Properties predicted by machine learning for real and hypothetical materials (not first-principles results).

formula & space group & case & theory & remark & (1+/0) donor level above the valence band [eV] \\
\hline
MgCdSi2P4 & I-4 & Al on Mg's site & ML-HSE06 hybrid DFT & further charges may be stable & 2.1 \\